Estimates, from a fitted model

compound | ML-estimated static dielectric constant
Fe3Ag3S8 = 13.7
Cd2Si = 22.8
KSn2As3O12 = 8.1
KEuO2 = 12.5
Na4Ga2S5 = 9.2
SrZr2CaO6 = 33.3
Ag14P2(N2O)3 = 14.2
CaGeV4H2O14 = 10.0
Nd2GdGa2AsO10 = 15.8
Mg0.31Co0.69SiO3 = 7.8
CdInSiO4(OH) = 9.4
Nb2Ba3CdO9 (space group No. 164) = 57
Sr2S7O14 = 6.8
Ba6Gd3Ta3Fe2O21 = 34.0
Al0.9In0.1N = 9.7
Ni6PtO8 (space group No. 225) = 10.4
CsSc(SeS3)2 = 9.1
Sr4Bi2O7 = 21.8
RuBr5 = 6.1
Ca3NiSb2O9 = 13.7
V2W2O9 = 20.7
Sr4Ta3Sb2N3O10 = 51
Zr0.34Ti0.66PbO3 = 268
HgGe2S2N2 = 12.4
Pr2P3Li5O10 = 9.7
SrLi2Sb2O7 = 14.1
B8O17Rb5Sb = 5.9
RbEuGe2O6 = 9.5
YIn2N3 = 15.7
Ni0.99Bi0.01O (space group Fm-3m) = 12.4
CrZnO4 = 8.8
Hg3I4O (space group P213) = 11.7